Estimates, from a fitted model

For each compound: ML-estimated Debye temperature Θ_D [K]; ML-estimated bulk modulus [GPa]; ML-estimated melting point T_m [K]; ML-estimated coefficient of thermal conductivity [W/(cm K)]
Cr0.89Fe0.11 is 570 188 1800 0.123
CaSi₂(GaS₄)₂ (Pnma) is 310 40.3 1200 0.0128
CeSn is 210 58 1800 0.052
Sr₂CuTe₀.₉₃W₀.₀₇O₆ is 390 128 1700 0.0271
Rh3Pt2 is 380 273 2100 1.05
Mo₄.₁Re₀.₉Si₃ is 440 248 2300 0.136
Hf₂Co is 210 115 1500 0.090
Mn₀.₉₅Nb₀.₀₅ is 430 137 1600 0.052